Surrogate-model predictions for known or invented materials (not first-principles results):

We ran ML-r2SCAN+rVV10 with HSE06 band edges on interstitial H in MgIn2SnAs4 in I-42m (remark: further charges may be stable) and found that its (+/0) defect level above the top of the valence band is 0.88 eV.

We ran ML-r2SCAN+rVV10 with HSE06 band edges on ZrSiSe/single-layer ZrNCl (remark: this method failed a lab check) and found that its n-type Schottky barrier height is 0.37 eV.

We ran ML-HSE06 on wesselsite (strontium copper tetrasilicate) and found that its electronic part of the relative permittivity (εel) is 2.54.

When a ZnPtNiTa(100) slab in F4̄3m is calculated with ML-r2SCAN, the E_vac − EF is 4.60 eV.

When Ag₆SrBa₇S₁₁ in P2₁/c is calculated with ML-r2SCAN+rVV10 (remark: without LO-TO splitting), the highest Γ-point phonon frequency is 289 cm-1.

We ran ML-r2SCAN on PtPdSi in P6̄2m and found that its incompressibility is 210 GPa.

We ran ML-r2SCAN on SnSbPPbSe₄I₂ in P321 and found that its electronic part of the relative permittivity (εel) is 8.7.

When Ti3Sb in Cmcm is calculated with ML-r2SCAN, the average linear thermal expansion coefficient at 300 K is 10.0 10⁻⁶/K.

When Rh₄Zr₃P₄ in P6₃/mcm is calculated with ML-r2SCAN, the estimated bandgap energy is 0.00 eV.

When CdPtCe in P6̄m2 is calculated with ML-r2SCAN, the bare plasma frequency ωpl is 3.33 eV.

We ran ML-r2SCAN+rVV10 with HSE06 band edges on Ni(111) on a sinoite-type Si₂N₂O(110) substrate and found that its n-type Schottky barrier height is 4.26 eV.

We ran ML-r2SCAN on Sc4TiCu5 in P4/mmm and found that its formation enthalpy is -0.22 eV per atom.